## CdAgBiP2S7 in P2/m
ML-r²SCAN+rVV10 results
predicted bandgap energy: 1.72 eV

## La4Ga3Ni3Ir3Rh in P4mm
ML-r2SCAN meta-GGA results
predicted bandgap energy: 0.00 eV

## K2RbSc3P4S16 in P1
ML-r²SCAN+rVV10 results
predicted bandgap energy: 2.47 eV

## Y6Zr6N11 in C2/m
ML-r2SCAN meta-GGA results
predicted bandgap energy: 0.00 eV

## AlV3C4 in Cmmm
ML-r2SCAN meta-GGA results
predicted bandgap energy: 0.00 eV

## RhVO4 in P-421m
ML-r2SCAN meta-GGA results
predicted bandgap energy: 0.20 eV

## Sr2Pd3O8 in C2/m
ML-r2SCAN meta-GGA results
predicted bandgap energy: 1.18 eV

## Co2CaBiO6 in Fm-3m
ML-r2SCAN meta-GGA results
predicted bandgap energy: 0.00 eV

## Sc9GaCu2 in R-3
ML-r2SCAN meta-GGA results
predicted bandgap energy: 0.00 eV

## Na2PdRh2Se2S4 in Pnma
ML-r2SCAN meta-GGA results
predicted bandgap energy: 0.72 eV

## LaZnRuS2 in I-4m2
ML-r2SCAN meta-GGA results
predicted bandgap energy: 0.00 eV

## Cs2Gd2Bi2S in I4/mmm
ML-r²SCAN+rVV10 results
predicted bandgap energy: 0.00 eV